| Crystal | Symmetry | Case | Functional | Remark | Result |
|---|---|---|---|---|---|
| AlAs0.0625P0.1875Sb0.75/Ga0.125In0.875P, (001) orientation, at the in-plane lattice constant of ZnTe | - | - | ML-HSE06+SOC | this method failed a lab check | CBM of In0.875Ga0.125P relative to AlAs0.0625P0.1875Sb0.75 -0.68 eV |
| Ba2Ca(BO3)2 | C2/m | O vacancy | ML-HSE06 | further charges may be stable | trap level Et − Ev (1+/0) 3.37 eV |
| TiReSbIr | Fm-3m | - | ML-r2SCAN | - | G-modulus 66 GPa |
| Ta4Co3 | P6/mmm, hexagonal | - | ML-r²SCAN+rVV10 | - | G-modulus 113 GPa |
| SnF4(001) [I4/mmm] deposited on LiNbO2(0001) [P63/mmc] | - | - | ML-r²SCAN+rVV10 with HSE06 band edges | - | VBM of SnF4 relative to LiNbO2 -5.17 eV |
| AgMo2O7 | P-1, triclinic | - | ML-r²SCAN and HSE06 | - | electronic contribution to the dielectric constant 5.74 |
| FeP2(010) [Pnnm] on a SrP(10-10) [P-62m] substrate | - | - | ML-r²SCAN+rVV10 | this method failed a lab check | interfacial work of separation 1.54 J/m2 |
| Cd(0001) contact to PtSe2 monolayer | - | - | ML-r²SCAN+rVV10 | - | unrelaxed separation energy per unit area 0.57 J/m2 |
| TaGa3BiBO10 | C2/c | - | ML-r2SCAN | - | bulk modulus B 159 GPa |
| Ge6S13 | R-3, rhombohedral | - | ML-HSE06 | - | electronic contribution to the dielectric constant 4.89 |
| amorphous Zr69Al31 oxide | - | - | ML-r²SCAN+rVV10 | a learned potential made the glass | tensile modulus 144 GPa |
| ordered Cs0.5Rb0.5TlF2 | P2/m, monoclinic | - | ML-r2SCAN | - | static dielectric constant κ 13.8 |